Predictions of a model fitted to DFT for materials that may not exist (not simulated directly):

When the (107) surface of InPO4 [I41/amd] (from the bulk band edges) is calculated with ML-DFT-r2SCAN, the VBM depth below vacuum is 8.50 eV.

We ran ML-DFT-HSE06 on the Ba₂ZnBr₆(110) surface [Cmce, orthorhombic] (from the bulk band edges) and found that its VBM depth below vacuum is 7.25 eV.

We ran ML-DFT-r2SCAN on the (112̄2) surface plane of LaF₃ (lanthanum trifluoride) [P3̄c1, trigonal] (from the bulk band edges) and found that its VBM depth below vacuum is 8.76 eV.

When the (100) surface of Sr2ZnAsN [P21/m] (from the bulk band edges) is calculated with ML-DFT-r2SCAN, the VBM depth below vacuum is 2.26 eV.

When the (001) surface of Os2Ge3 [Pmm2] (from the bulk band edges) is calculated with ML-DFT-r2SCAN, the VBM depth below vacuum is 4.54 eV.

We ran ML-DFT-r2SCAN on the Ag₃AuS₂(101̄0) surface [R32, rhombohedral] (from the bulk band edges) and found that its VBM depth below vacuum is 5.89 eV.

When the (210) surface of BaSi2O5 [Pnma] (from the bulk band edges) is calculated with ML-DFT-HSE06, the VBM depth below vacuum is 8.29 eV.

We ran ML-DFT-HSE06 on the (110) surface of P9TaO25 [P4332] (from the bulk band edges) and found that its VBM depth below vacuum is 11.10 eV.